Approximate values from a learned model (not simulated directly)

1. MgMnAu4 (space group P4/mmm): ML-r2SCAN meta-GGA shear modulus 30.5 GPa
2. CoBBi2 (space group Pmn21): ML-r2SCAN meta-GGA shear modulus 20.6 GPa
3. NbAl15Zn3Rh19 (space group P4mm): ML-r2SCAN meta-GGA shear modulus 105 GPa
4. FeBe3H4 (space group P-43m): ML-r2SCAN meta-GGA shear modulus 68 GPa
5. Sc2TaPSN (space group Imm2): ML-r2SCAN meta-GGA shear modulus 89 GPa
6. In32GeP31 (space group P-43m): ML-r²SCAN+rVV10 shear modulus 29.1 GPa
7. Cd2Ti4O9F2 (space group C222): ML-r²SCAN+rVV10 shear modulus 50 GPa
8. Ca14MgZnO16 (space group Pmmm): ML-r²SCAN+U shear modulus 81 GPa
9. NbGa5Ge3AuC2 (space group P6/mmm): ML-r2SCAN meta-GGA shear modulus 52 GPa
10. Sn9Si5 (space group P63/m): ML-r2SCAN meta-GGA shear modulus 31.2 GPa
11. ZrRh2Au (space group P4/mmm): ML-r2SCAN meta-GGA shear modulus 101 GPa
12. Pd2Cu2As (space group C2/c): ML-r2SCAN meta-GGA shear modulus 29.8 GPa
13. Zn2SiF8 (space group C2/m): ML-r2SCAN meta-GGA shear modulus 33.2 GPa
14. Sr5Rh2O2Ge4H5F (space group I-4m2): ML-r2SCAN meta-GGA shear modulus 36.0 GPa
15. Ca12HgO13 (space group I4/m): ML-r²SCAN+U shear modulus 72 GPa
16. MgGa2Br2Cl6 (space group P-3): ML-r²SCAN+rVV10 shear modulus 8.0 GPa